# Estimates from a network trained on simulations for materials that may not exist (not first-principles results)

ML-HSE06 run on La2O3 [R-3c] finished: estimated Eg = 5.20 eV
ML-HSE06 run on H21C31N3O4 [P2_1] finished: estimated Eg = 2.69 eV
ML-HSE06 run on Zn9Ca3La4Fe8O30 [P1] finished: estimated Eg = 3.15 eV
ML-HSE06 run on ScGe2Pt4C8S4 [C2/m] finished: estimated Eg = 0.00 eV
ML-HSE06 run on BiHgCuTe3 [I-42d] finished: estimated Eg = 0.53 eV
ML-HSE06 run on HfCa4N4 [P-1] finished: estimated Eg = 2.25 eV
ML-DD-r2SCANH with spin-orbit coupling run on Ba3Si2O5Br4 [P42_12] finished: estimated Eg = 7.39 eV
ML-GW (G₀W₀@r2SCAN) run on Cs2CdGeRh2S4 [Pmm2] finished: estimated Eg = 1.06 eV
ML-HSE06 run on AgKS [Cmcm] finished: estimated Eg = 3.06 eV
ML-HSE06 run on BaGe2O5 [P2_1/c] finished: estimated Eg = 4.63 eV
ML-HSE06 run on Ti8ScNi4Mg3O24 [R3] finished: estimated Eg = 0.54 eV
ML-HSE06 run on LaBaSe2F [P4/nmm] finished: estimated Eg = 1.35 eV